Estimated by a model fitted to DFT

ML-predicted r2SCAN+rVV10 run on hexagonal GaN (0001)B/hexagonal WS2 (0001) finished: work of separation = 0.5 J/m²
ML-predicted r2SCAN+rVV10 run on fcc Ag (111)/L12 NbIr3 (111) finished: work of separation = 3.4 J/m²